Estimates, from a fitted model

ML-estimated highest zone-center phonon frequency [cm⁻¹]:
Pr2FeS4: 354
NiIn2Se4: 265
Na3Eu2La3O9: 566
BaGeV2Cl8: 388
Pt3Se4: 228
Cu0.92Co1.863V0.207S4: 411
Rb2La2PtCl7N: 528
MgGeO2: 681
CsCuPt2: 255
ZnSn0.99Si0.01Sb2: 241
Ba2LaO3FeAs: 490
CsKDy2S4: 278
LiAgO2: 581
Na2HfBr6: 240
Al0.03Ni0.97O: 470
Si0.2Ge0.8C: 892